Rough figures, taken from calculations and perturbed at random

Formula  Symmetry  Case  Functional  Remark  Result
4H-SiC  -  complex of Ge replacing a Si atom and Sc replacing a Si atom  approximate HSE06  -  transition level above valence band (0/-1) 1.1 eV
HfZrO4  Pc  one F atom in place of a host O atom paired with one C atom in place of a host O atom at nearest-neighbour distance, an ordered alloy  approximate HSE06  the host may rearrange around C_O–F_O(+5)  +5/+3 thermodynamic level (from VBM) 2.74 eV
α-quartz SiO2  -  Ga_Si-Sn_Si pair  approximate HSE06  some electrons of Ga_Si–Sn_Si(-2) may be the host's own  transition level above valence band (-1/-2) 7.43 eV
monoclinic HfO2  -  Ba on Hf's site next to Ca on Hf's site  approximate HSE06  the host may rearrange around Ba_Hf–Ca_Hf(0); the host may rearrange around Ba_Hf–Ca_Hf(-2)  transition level above valence band (0/-2) 1.21 eV
monoclinic Ga2O3  -  Cl_O-N_O pair  approximate HSE06  -  transition level above valence band (+1/0) 1.89 eV
β-Si3N4  -  Ti on the Si site paired with a V_N vacancy  approximate HSE06  -  transition level for +3/+1 relative to the VBM 0 eV
monoclinic ZrO2  P21/c  F in place of one O atom paired with Si on the Zr site  approximate HSE06  -  +1/-1 charge-state transition energy above the VBM 4.59 eV
rock-salt MgO  -  nearest-neighbour configuration of one B atom in place of a host Mg atom and one B atom in place of a host Mg atom  approximate HSE06  -  location of ε(+2/0) above the valence band edge 3.9 eV
w-AlN  -  single Y atom replacing Al with the Y_Al substitutional defect as its nearest neighbour  approximate HSE06  -  ε(0/-1) − E_V 6.17 eV
HfSiO4  I41/amd  B on Si's site  approximate HSE06  -  +1/0 level, VBM-referenced 0.4 eV
BN  F-43m  nearest-neighbour pair of substitutional O on the N site and the N monovacancy  approximate HSE06  O_N–v_N(-2) can rearrange into a lower defect; O_N–v_N(-2) has rearranged away from the named sites; O_N–v_N can rearrange into a lower defect; at or just beyond a band edge in HSE06  position of the 0/-2 level above the VBM 6.8 eV
rutile GeO2  P42/mnm  F-on-O substitution as a nearest neighbour of one N atom in place of a host O atom  approximate HSE06  F_O–N_O(+6) may not be converged; F_O–N_O(+4) may not be converged; the host may rearrange around F_O–N_O(+6)  +6/+4 level, VBM-referenced 0.43 eV